Formula & Method & Remark & Estimated Tauc optical gap [eV] \\
\hline
amorphous Se-Si-Ge (40 at.% Si and 7 at.% Ge, balance Se) & ML-r2SCAN with HSE06's shift & a learned potential made the glass; this method failed a lab check & 1.91 \\
amorphous Sn-W-Ga-O (cation ratio Sn:W:Ga = 73:14:13) & ML-r2SCAN with HSE06's shift & a learned potential made the glass; this method failed a lab check & 3.09 \\
amorphous Zr-Nb-Al-O (cation ratio Zr:Nb:Al = 49:30:21) & ML-r2SCAN with HSE06's shift & a learned potential made the glass; this method failed a lab check & 4.43 \\
amorphous Si$_{28.8}$Pb$_{5.1}$Y$_{5.1}$O$_{42.8}$N$_{18.3}$ & ML-r2SCAN with HSE06's shift & a learned potential made the glass; this method failed a lab check & 4.35 \\
amorphous B-Ti-Al-O (cation ratio B:Ti:Al = 50:30:20) & ML-r2SCAN with HSE06's shift & a learned potential made the glass; this method failed a lab check & 4.35 \\
amorphous Te-S-In (32 at.% S and 26 at.% In, balance Te) & ML-r2SCAN with HSE06's shift & a learned potential made the glass; this method failed a lab check & 0.83 \\
amorphous Al-B-Si-O (cation ratio Al:B:Si = 48:31:21) & ML-r2SCAN with HSE06's shift & a learned potential made the glass; this method failed a lab check & 6.62 \\
amorphous Sb-As-Te (18 at.% As and 18 at.% Te, balance Sb) & ML-r2SCAN with HSE06's shift & a learned potential made the glass; this method failed a lab check & 0.27 \\
amorphous Si11Te70S15Se4 & ML-r2SCAN with HSE06's shift & a learned potential made the glass; this method failed a lab check & 0.66 \\
amorphous As-Te-Ge (34 at.% Te and 26 at.% Ge, balance As) & ML-r2SCAN with HSE06's shift & a learned potential made the glass; this method failed a lab check & 0.59 \\
amorphous As82Sc18 oxynitride with 53% N & ML-r2SCAN with HSE06's shift & a learned potential made the glass; this method failed a lab check & 3.18 \\
amorphous Si-B-Zr-Li-O (cation ratio Si:B:Zr:Li = 53:25:13:9) & ML-r2SCAN with HSE06's shift & a learned potential made the glass; this method failed a lab check & 6.09 \\
amorphous S-Ga (48 at.% Ga, balance S) & ML-r2SCAN with HSE06's shift & a learned potential made the glass; this method failed a lab check & 2.19 \\
amorphous La-Te-O (cation ratio La:Te = 72:28) & ML-r2SCAN with HSE06's shift & a learned potential made the glass; this method failed a lab check & 3.83 \\
amorphous Zn-W-Si-Ga-O (cation ratio Zn:W:Si:Ga = 47:30:17:6) & ML-r2SCAN with HSE06's shift & a learned potential made the glass; this method failed a lab check & 4.29 \\
amorphous Hf$_{27.6}$Al$_{7.4}$Mg$_{1.8}$O$_{53.8}$N$_{9.5}$ & ML-r2SCAN with HSE06's shift & a learned potential made the glass; this method failed a lab check & 4.27 \\
amorphous La-Hf-Zr-O (cation ratio La:Hf:Zr = 83:11:6) & ML-r2SCAN with HSE06's shift & a learned potential made the glass; this method failed a lab check & 5.03 \\
amorphous Hf-Nb-La-Te-O (cation ratio Hf:Nb:La:Te = 58:18:15:9) & ML-r2SCAN with HSE06's shift & a learned potential made the glass; this method failed a lab check & 4.29 \\
amorphous Si$_{26.1}$B$_{13.1}$Al$_3$O$_{20.8}$N$_{37}$ & ML-r2SCAN with HSE06's shift & a learned potential made the glass; this method failed a lab check & 4.78 \\
amorphous B69Al20Zr11 oxide & ML-r2SCAN with HSE06's shift & a learned potential made the glass; this method failed a lab check & 6.02 \\
amorphous Ge77Ca23 oxynitride with 36% N & ML-r2SCAN with HSE06's shift & a learned potential made the glass; this method failed a lab check & 3.65 \\
amorphous Te-Ge-Al (42 at.% Ge and 11 at.% Al, balance Te) & ML-r2SCAN with HSE06's shift & a learned potential made the glass; this method failed a lab check & 0.54 \\
amorphous Hf86La8Ti6 oxide & ML-r2SCAN with HSE06's shift & a learned potential made the glass; this method failed a lab check & 4.63 \\
amorphous Se-Te-Ge (29 at.% Te and 7 at.% Ge, balance Se) & ML-r2SCAN with HSE06's shift & a learned potential made the glass; this method failed a lab check & 0.98 \\